SrGeN2 (Pbca, No. 61) was studied in ML-DFT-r2SCAN, where its electronic dielectric permittivity εel (r2SCAN meta-GGA) equals 5.17.
Within ML-DFT-r2SCAN, Si24TeSe47 (P1) (remark: without LO-TO splitting) is found to have an ω_max(Γ) of 517 cm⁻¹.
Sc10CoCu3Te2 (P4/mmm, No. 123) was studied in ML-DFT (LDA), where its shear elastic modulus equals 42.7 GPa.
Within ML-r²SCAN+rVV10 with HSE06 band edges, the tetragonal NdOBr(001)/orthorhombic MgB7(001) interface, lattice match 2 (remark: 4f levels left out) is found to have a valence-band edge of the film above that of the substrate of -2.61 eV.
Within ML-r²SCAN+rVV10, Ir3Pt (P4/n) is found to have an estimated band gap Eg of 0.00 eV.
CuIn31Ir32 (P-43m, No. 215) was studied in ML-r²SCAN+rVV10, where its compression modulus equals 194 GPa.
ScNi on Si(111), with segregated Mg was studied in ML-r²SCAN with HSE06 band edges (remark: this method failed a lab check), where its ΦBn equals 0.29 eV.
Within ML-DFT-HSE06, BaCdO2 (110) (Cmcm, No. 63) (from the bulk band edges) is found to have an E_vac − E_VBM of 4.44 eV.
Within ML-r²SCAN with HSE06 band edges, O_P in magnesium silicon diphosphide (MgSiP2) (I-42d, No. 122) (remark: further charges may be stable) is found to have a trap level Et − Ev (+1/0) of 1.11 eV.
Within ML-HSE06 + SOC, Hg0.25Mg0.75Se/Zn0.375Hg0.0625Mg0.5625Se0.8125Te0.1875 on InP(110) (remark: this method failed a lab check) is found to have a conduction-band edge of the second layer above that of the first layer of 0.40 eV.
La4InSb5 (C2/m) was studied in ML-DFT-r2SCAN, where its shear elastic modulus equals 27.4 GPa.
Within ML-r²SCAN+rVV10, Cs3I3Br2Cl4O3 (C2/c, No. 15) is found to have an electron effective mass of 0.94 m_0.
ZrTiCSb (P-6m2, No. 187) was studied in ML-DFT-r2SCAN, where its compression modulus equals 145 GPa.
Within ML-DFT-r2SCAN, Sr5Ti3Os2W5N20 (P21/m) is found to have a mh* of 3.3 m_0.
Within ML-DFT-r2SCAN, SnFe(PO)(CP)5 (I4mm, No. 107) is found to have a mh* of 1.94 m_0.
Sr2YTaSi2O10 (P-1, No. 2) was studied in ML-DFT-HSE06, where its high-frequency dielectric constant ε∞ equals 3.22.